Estimates, from a fitted model

Each compound, then its ML-estimated elastic constant C11 [GPa]
As2 In1 Na1 Sr1 = 86
PbMg<sub>0.26</sub>Nb<sub>0.74</sub>O<sub>3</sub> = 150
Co1 Ir1 Y2 (Pm-3m, No. 221) = 150
Gd6Pt7As2O25 = 263
As4 Gd3 K3 = 70
Ca<sub>2.99</sub>Mg<sub>0.01</sub>Fe<sub>1.97</sub>Al<sub>0.03</sub>Ti<sub>3</sub>O<sub>12</sub> = 269
In<sub>0.02</sub>Sm<sub>0.98</sub>Te = 106
Ca3 F18 Mo2 = 63